Rough figures, taken from calculations and perturbed at random

approximate hybrid DFT (HSE06) predicts that a defect pair of O-site S and Hf-site Ca in m-hafnium(IV) oxide has a binding energy of the complex (isolated defects minus complex) for Ca_Hf²⁻ + S_O⁰ → (Ca_Hf–S_O)²⁻ of 0.49 eV. approximate hybrid DFT (HSE06) gives O on N's site next to Si on Al's site in wurtzite AlN in P63mc a binding energy of the complex (isolated defects minus complex) for p-type limit, EF = Ev of -1.35 eV. approximate hybrid DFT (HSE06) predicts that a defect pair of Zn-site Ga and O-site F in zinc monoxide (ZnO) has a binding energy of the complex (isolated defects minus complex) for F_O⁺ + Ga_Zn⁺ → (F_O–Ga_Zn)²⁺ of -0.87 eV. approximate hybrid DFT (HSE06) gives a defect pair of Si-site Sn and O-site C in α-quartz silicon(IV) oxide in P3₂21 a binding energy of the complex (isolated defects minus complex) for neutral pair from neutral constituents of 0.42 eV. approximate hybrid DFT (HSE06) predicts that a defect pair of H in an interstitial position and Si-site Mg in 4H-carborundum has a binding energy of the complex (isolated defects minus complex) for Mg_Si⁰ + Hᵢ⁺ → (Mg_Si–Hᵢ)⁺ of 1.06 eV.